- La8NiRh2C (space group P2/m): ML-r2SCAN formation energy -0.36 eV per atom